A fitted model's guesses for materials that may not exist (not first-principles results).

Q: What does ML-DFT-r2SCAN give for KSbO2 in Pbcm?
A: The position of the strongest infrared absorption band is 396 cm^-1.

Q: What does ML-DFT-r2SCAN give for Hf2RuPdSb2 in I-42d?
A: The position of the strongest infrared absorption band is 203 cm^-1.

Q: What does ML-r2SCAN+rVV10 and r2SCAN give for La4P2S3 in C2/m?
A: The position of the strongest infrared absorption band is 224 cm^-1.

Task: estimate the ML-DFT-r2SCAN result for BeZnCuPS3 in Pnma.
Answer: position of the strongest infrared absorption band 538 cm^-1

Q: What does ML-DFT-r2SCAN give for Cs3AtBr2F3 in Pmmm?
A: The position of the strongest infrared absorption band is 248 cm^-1.

Task: estimate the ML-r2SCAN+rVV10 and r2SCAN result for RbGaCl4 in Pnna.
Answer: position of the strongest infrared absorption band 368 cm^-1

Q: What does ML-r2SCAN+U and HSE06 give for Ba4CrTaO8 in Cmmm?
A: The position of the strongest infrared absorption band is 304 cm^-1.

Q: What does ML-DFT-r2SCAN give for BeSrCr2O8 in R-3?
A: The position of the strongest infrared absorption band is 891 cm^-1.

Task: estimate the ML-DFT-r2SCAN result for Ag5(PO4)Te in P4/nmm.
Answer: position of the strongest infrared absorption band 1003 cm^-1

Q: What does ML-DFT-r2SCAN give for BaCa2AsPO8 in P1?
A: The position of the strongest infrared absorption band is 987 cm^-1.

Task: estimate the ML-PBEsol+U result for Mn2CaSi2O7 in P-42_1m.
Answer: position of the strongest infrared absorption band 924 cm^-1

Task: estimate the ML-r2SCAN and HSE06 result for RbCa3RuO6 in R-3c.
Answer: position of the strongest infrared absorption band 444 cm^-1

Task: estimate the ML-DFT-r2SCAN result for Ag2ZnSiTe2Se2 in C2.
Answer: position of the strongest infrared absorption band 386 cm^-1

Task: estimate the ML-r2SCAN+U and HSE06 result for Sr3Zn2NiAuCl8F6 in C2/c.
Answer: position of the strongest infrared absorption band 326 cm^-1

Q: What does ML-DFT-r2SCAN give for CsSrSbO3 in P2_13?
A: The position of the strongest infrared absorption band is 634 cm^-1.

Q: What does ML-DFT-r2SCAN give for La3CuO6 in P63/mmc?
A: The position of the strongest infrared absorption band is 326 cm^-1.

Task: estimate the ML-r2SCAN+rVV10 and HSE06 result for KGdS2 in R-3m.
Answer: position of the strongest infrared absorption band 179 cm^-1

Task: estimate the ML-r2SCAN+rVV10 and HSE06 result for MnC12N4H8Se2Cl2 in P-1.
Answer: position of the strongest infrared absorption band 1117 cm^-1

Task: estimate the ML-r2SCAN+rVV10 and r2SCAN result for Ca2TeS in R-3m.
Answer: position of the strongest infrared absorption band 208 cm^-1

Q: What does ML-DFT-r2SCAN give for YLuS3 in Pnma?
A: The position of the strongest infrared absorption band is 207 cm^-1.

Q: What does ML-r2SCAN+U+rVV10 and HSE06 give for Fr2WBr6 in Fm-3m?
A: The position of the strongest infrared absorption band is 200 cm^-1.

Q: What does ML-DFT-r2SCAN give for Cs2KC6N9 in P63/m?
A: The position of the strongest infrared absorption band is 2421 cm^-1.

Q: What does ML-r2SCAN+rVV10 and HSE06 give for ZnSeF6 in P-1?
A: The position of the strongest infrared absorption band is 387 cm^-1.

Q: What does ML-DFT-r2SCAN give for LiSn2F9 in P-3c1?
A: The position of the strongest infrared absorption band is 542 cm^-1.

Q: What does ML-DFT-r2SCAN give for Na2Se2O7 in P-1?
A: The position of the strongest infrared absorption band is 836 cm^-1.

Q: What does ML-r2SCAN+rVV10 and r2SCAN give for CaSrAg2P2 in P-3m1?
A: The position of the strongest infrared absorption band is 216 cm^-1.

Q: What does ML-DFT-r2SCAN give for AlTaO4 in C2/m?
A: The position of the strongest infrared absorption band is 569 cm^-1.

Q: What does ML-DFT-r2SCAN give for PbRh2(SeO3)4 in P2/m?
A: The position of the strongest infrared absorption band is 672 cm^-1.

Q: What does ML-DFT-r2SCAN give for In4Ge4Te9Au4Se3 in R-3?
A: The position of the strongest infrared absorption band is 158 cm^-1.

Q: What does ML-r2SCAN+U and HSE06 give for Mn3Fe4Pt6O24 in P-1?
A: The position of the strongest infrared absorption band is 566 cm^-1.

Q: What does ML-DFT-r2SCAN give for Ca2AgSbO6 in I4/m?
A: The position of the strongest infrared absorption band is 522 cm^-1.

Task: estimate the ML-DFT-r2SCAN result for PbZr(AsO4)2 in C2/m.
Answer: position of the strongest infrared absorption band 770 cm^-1